Estimated by a model fitted to DFT

## wurtzite AlN, Fe at an Al site beside an As_Al substitution
ML-estimated HSE06 results
remark: shallow levels aren't counted
transition level below conduction band (0/-1): 1.97 eV

## wurtzite GaN, nearest-neighbor pair of a V_Ga vacancy and a Si_Ga substitution
estimated HSE06 results
remark: shallow levels aren't counted
transition level below conduction band (-1/-2): 1.32 eV

## m-ZrO2, Cl interstitial in the first coordination shell of one Mg atom in place of a host Zr atom
ML-estimated HSE06 results
remark: shallow levels aren't counted
E_C − ε(-2/-3): 1.13 eV

## rutile GeO2, Mg replacing a Ge atom paired with a F atom at an interstitial site
surrogate HSE06 results
remark: shallow levels aren't counted
depth of the -1/-2 level below the CBM: 2.09 eV

## α-Al2O3, Li at an interstitial site as a nearest neighbour of the Sb-on-Al substitution
ML-estimated HSE06 results
remark: shallow levels aren't counted
charge transition level (-1/-3) below the conduction band minimum: 0.34 eV